Neural-network predictions for real and hypothetical materials (not simulated directly)

a-In$_{2}$O$_{3}$-SnO$_{2}$-MgO-Ga$_{2}$O$_{3}$ (molar ratio 20.4:36.9:35.7:7) by ML-DFT-r2SCAN (remark: a learned potential made the glass) => total dielectric constant (electronic + ionic) 14
TiCoAl$_{2}$ (P4/mmm, No. 123), (111) slab by ML-RPBE => energy of hydrogen adsorption with the revised Perdew–Burke–Ernzerhof (RPBE) functional -0.7 eV
Cr$_{3}$Ge/Ga$_{2}$AsP (001) Schottky junction by ML-r2SCAN with HSE06 band edges (remark: this method failed a lab check) => Φ$_{Bn}$ 1.1 eV
HfPdPtGa (F-43m, No. 216) by ML-DFT-r2SCAN => ħω_p 5.2 eV
BaSr$_{4}$Au$_{2}$O$_{8}$ (I4/mmm, No. 139), P-on-O substitution by ML-DFT-HSE06 (remark: further charges may be stable) => (0/+) donor level above the valence band 1.7 eV
Li3AlTe3 (Cmc21) by ML-r2SCAN+rVV10 and PBEsol => ε(0) 8
Sn$_{2}$Rh$_{3}$P$_{3}$ (Immm, No. 71) by ML-DFT-r2SCAN => predicted E$_{g}$ 0.0 eV
CsCaBi (P4/nmm) by ML-DFT-r2SCAN => predicted E$_{g}$ 1.5 eV
a-Al$_{0.47}$Si$_{0.43}$Y$_{0.1}$O$_{1.52}$N$_{0.13}$ by ML-DFT-r2SCAN (remark: a learned potential made the glass) => form. energy -2.9 eV/atom
In(101) on PbWO4(001) (scheelite structure) by ML-r2SCAN+rVV10 (remark: this method failed a lab check) => ideal work of separation 0.4 J/m^2
Ba$_{2}$MgAg$_{6}$Al (R-3m, No. 166), (10-17) slab by ML-DFT-r2SCAN => DFT-r2SCAN adsorption energy of atomic oxygen -1.8 eV
AlIn16Si15O48 (P312), (11-20) surface by ML-DFT-r2SCAN => γ$_{surf}$ 0.9 J/m^2
K$_{3}$ScNb$_{2}$O$_{8}$ (P-3m1, No. 164) by ML-DFT-HSE06 => predicted E$_{g}$ 5.7 eV
a-HfO$_{2}$-SiO$_{2}$-Al$_{2}$O$_{3}$ (molar ratio 76.5:21.4:2) by ML-r2SCAN+rVV10 (remark: a learned potential made the glass) => elastic modulus 129 GPa
a-Al$_{2}$O$_{3}$-SiO$_{2}$-CaO (molar ratio 30.7:45.8:23.5) by ML-DFT-r2SCAN (remark: a learned potential made the glass) => total dielectric constant (electronic + ionic) 7.2
SrGe$_{2}$CNO$_{2}$ (Cm, No. 8), interstitial O by ML-DFT-HSE06 (remark: further charges may be stable) => acceptor ionization energy (-/0) 1.6 eV
amorphous La41P29Bi16Al14 oxide by ML-r2SCAN+rVV10 (remark: a learned potential made the glass) => elastic modulus 63 GPa
Ba$_{2}$Mg$_{2}$GaAlS$_{7}$ (Ima2, No. 46) by ML-DFT-r2SCAN => predicted E$_{g}$ 3.1 eV
Cu$_{2}$HgGeS$_{4}$ (Pmn2$_{1}$, No. 31), La-on-Hg substitution by ML-DFT-HSE06 (remark: further charges may be stable) => (0/+) donor level above the valence band 1.2 eV
SrFe$_{5}$Zn$_{4}$Sn$_{4}$ (I4/mcm, No. 140) by ML-DFT-r2SCAN => shear modulus G 42 GPa
Ca$_{4}$CoSn$_{8}$ (Pmm2, No. 25), (100) slab by ML-DFT-r2SCAN => γ$_{surf}$ 0.7 J/m^2
fcc Cu (100)/rhombohedral CuRhO$_{2}$ (01-12) interface by ML-r2SCAN+rVV10 with HSE06 band edges (remark: this method failed a lab check) => Φ$_{Bn}$ 1.2 eV
YPdPt6 (P4/mmm) by ML-DFT-r2SCAN => ħω_p 4.7 eV
a-TeO$_{2}$-SiO$_{2}$-GeO$_{2}$ (25 mol% SiO$_{2}$ and 8 mol% GeO$_{2}$, balance TeO$_{2}$) by ML-r2SCAN with HSE06's shift (remark: a learned potential made the glass; this method failed a lab check) => predicted Tauc band gap 3.7 eV